Estimates, from a fitted model

For each compound: ML-estimated hardness [GPa]; ML-estimated atomic volume [Å³ per atom]; ML-estimated modulus of compression [GPa]; ML-estimated total thermal conductivity [W m⁻¹ K⁻¹]; ML-estimated highest zone-centre phonon frequency [wavenumbers]
BaNiB = 4.40 21.9 42 6.4 700
Ta₀.₈Nb₀.₂N₀.₉₂₇ (P6̄m2) = 23.8 10.79 360 51 630
GdCrSi4 (Pbam) = 8.6 15.89 120 4.50 440
Co₁.₇₉Cr₀.₂₁FeGe = 6.1 11.84 200 29.9 280
V0.8Ni0.2As = 6.4 15.03 130 5.2 320
ErRuSi₄ = 9.7 16.02 140 8.5 450
Zr0.66Ta0.34B2 = 22.1 9.70 250 97 830
BeSmO₄ (Pbam) = 7.7 11.33 130 3.79 1100
Mg3CrN4 = 9.2 12.02 120 12.1 860
AuGe = 2.04 18.70 100 37.7 200
Ga₀.₀₃₅Pb₀.₃₁₅Sn₀.₃₅In₀.₃Te = 0.69 32.0 34 0.60 98
PdAgTe = 1.24 19.65 90 7.8 170
SnB₂Mo₅ (I4/mcm) = 12.9 13.44 250 19.9 560
BiMnTe = 1.13 28.4 32 1.54 160
Te₄Si = 1.12 32.6 26 1.00 470
CaZn₆ = 3.98 17.28 69 45.3 250